Crystal, Method, Remark, Electron barrier [eV]
Ta₂N (112̄1̄)/hexagonal MoTe₂ (0001) interface, ML-r²SCAN+rVV10 with HSE06 band edges, this method failed a lab check, 0.36
TmIn₃ (100)/HfS₃ (001) interface, ML-r²SCAN+rVV10 with HSE06 band edges, this method failed a lab check; 4f levels left out, 0.13